Estimated by a model fitted to DFT

Formula & Space group & System & Method & Result \\
\hline
C-type Y2O3 & - & complex of As at a site normally held by Y and the C_Y substitutional defect at nearest-neighbour separation & ML-HSE06 & binding energy (attraction positive) for As_Y(+2) + C_Y(+1) → As_Y–C_Y(+3) 1.08 eV \\
α-Al2O3 & - & S substituting for O beside Ga in place of one Al atom & surrogate HSE06 & pair binding energy (Ga_Al(0) + S_O(+4) → Ga_Al–S_O(+4)) 0.47 eV \\
quartz-type GeO2 & - & Y on the Ge site beside Ga replacing a Ge atom & estimated HSE06 & charge-conserving binding energy for Ga_Ge(0) + Y_Ge(0) → Ga_Ge–Y_Ge(0) 1.3 eV \\
zircon, ZrSiO4 & - & vacancy left by a missing Si atom in the first coordination shell of the Hf_Si substitutional defect & surrogate HSE06 & binding energy (positive if they attract) (Hf_Si(0) + v_Si(-4) → Hf_Si–v_Si(-4)) 0.44 eV \\
bixbyite In2O3 & - & F_O-K_i pair & ML-estimated HSE06 & binding energy (positive if they attract) (F_O(+1) + K_i(+1) → F_O–K_i(+2)) -0.3 eV \\
rutile TiO2 & P42/mnm & nearest-neighbor pair of substitutional zirconium on the titanium sublattice and a beryllium atom occupying a titanium site & ML-predicted HSE06 & charge-conserving binding energy for Be_Ti(+1) + Zr_Ti(0) → Be_Ti–Zr_Ti(+1) 0.15 eV \\
C-type Sc2O3 & - & substitutional N on the O site directly beside one Fe atom in place of a host Sc atom & estimated HSE06 & defect-pair binding energy for Fe_Sc(0) + N_O(0) → Fe_Sc–N_O(0) 0.74 eV \\
beta-Si3N4 & P63/m & Ca on Si's site next to Ge on Si's site & ML-estimated HSE06 & binding energy with pair and constituents neutral 0.23 eV \\
beta-Ga2O3 & C2/m & Zr on Ga's site next to Zr on Ga's site & surrogate HSE06 & binding energy (positive if they attract) (between neutral defects) -0.31 eV \\
rhombohedral perovskite LaAlO3 & - & nearest-neighbour configuration of Be occupying one La site and the O vacancy & ML-HSE06 & binding energy of the complex formed via Be_La(-2) + v_O(0) → Be_La–v_O(-2) 0.38 eV \\
HfZrO4 & Pc & complex of substitutional gallium on the hafnium sublattice and substitutional lanthanum on the hafnium sublattice, an ordered alloy & ML-estimated HSE06 & binding energy (positive if they attract) (between neutral defects) 1.11 eV \\
wurtzite AlN & - & single Ge atom replacing Al with a single W atom replacing Al as its nearest neighbour & ML-HSE06 & binding energy of the pair in charge state +4 -1.68 eV \\
orthorhombic Si2N2O & - & Ti on Si's site next to interstitial Cl & ML-estimated HSE06 & binding energy (positive if they attract) (Fermi level at the valence band's top) 0.71 eV \\
diamond-cubic Ge & - & complex of interstitial Ge and interstitial K & ML-HSE06 & binding energy evaluated at the conduction band's bottom 0.46 eV \\
rutile SnO2 & - & Al_Sn-F_i complex & ML-HSE06 & binding energy of the complex formed via Al_Sn(0) + F_i(0) → Al_Sn–F_i(0) 0.98 eV \\
monoclinic HfO2 & - & vacant Hf site in the first coordination shell of one Cu atom in an interstitial position & estimated HSE06 & fixed-charge binding energy (q = +2) 1.86 eV \\
alpha-quartz SiO2 & P3221 & single C interstitial as a nearest neighbour of an extra Li atom between lattice sites & ML-predicted HSE06 & binding energy of the complex formed via C_i(-2) + Li_i(+1) → C_i–Li_i(-1) 3.64 eV \\
α-GaN & - & Si_Ga-Na_i pair & ML-HSE06 & reaction energy gain for Si_Ga(+1) + Na_i(+1) → Si_Ga–Na_i(+2) -0.49 eV \\
zinc-blende BAs & - & nearest-neighbor pair of a H interstitial and interstitial Be & surrogate HSE06 & equilibrium binding energy at the conduction band's bottom 0.64 eV \\
rock-salt MgO & - & nearest-neighbour pair of the Al_Mg substitutional defect and O at an interstitial site & ML-HSE06 & binding energy when E_F lies at mid-gap 0.09 eV \\
hexagonal La2O3 & P-3m1 & S_O substitutional defect in the first coordination shell of B on the La sublattice & ML-HSE06 & fixed-charge binding energy (q = 0) 1.52 eV \\
zinc-blende GaAs & - & Sn occupying one Ga site immediately neighbouring substitutional Mo on the Ga site & ML-estimated HSE06 & energy lowering upon pairing, Mo_Ga(+1) + Sn_Ga(+1) → Mo_Ga–Sn_Ga(+2) -0.19 eV \\
CuAu-I ordered InGaAs2 & - & Hf_In-N_As complex, an ordered alloy & ML-predicted HSE06 & binding energy (positive if they attract) (Fermi level at the conduction band's bottom) 0.09 eV \\
Cu2O & Pn-3m & nearest-neighbour configuration of the H interstitial and substitutional As on the O site & ML-HSE06 & complex binding energy with E_F at the valence band's top 0.29 eV \\